1. PtSn(10-11) deposited on MgTe(10-10): ML-r2SCAN+rVV10 (remark: this method failed a lab check) ideal work of separation 1.15 J m⁻²
2. ThTe(111) deposited on WC(11-20): ML-r2SCAN+rVV10 (remark: this method failed a lab check) ideal work of separation 3.49 J m⁻²
3. I-42d AgInSe2(110) on P-1 Bi4O7(010): ML-r2SCAN+rVV10 (remark: this method failed a lab check) ideal work of separation 0.69 J m⁻²
4. AlAs(110) deposited on Bi2Se3(0001): ML-r2SCAN+rVV10 (remark: this method failed a lab check) ideal work of separation 0.25 J m⁻²
5. P-3m1 SiTe2(01-11) on Fm-3m Rh2P(111): ML-r2SCAN+rVV10 (remark: this method failed a lab check) ideal work of separation 1.69 J m⁻²
6. AgBr(110) deposited on Ge(110): ML-r2SCAN+rVV10 (remark: this method failed a lab check) ideal work of separation 1.20 J m⁻²
7. F-43m GaP(111)B on Pnma Ca2Sn(001): ML-r2SCAN+rVV10 (remark: this method failed a lab check) ideal work of separation 1.50 J m⁻²
8. R-3m CdCN2(01-12) on Fm-3m LiBr(100): ML-r2SCAN+rVV10 (remark: this method failed a lab check) ideal work of separation 0.42 J m⁻²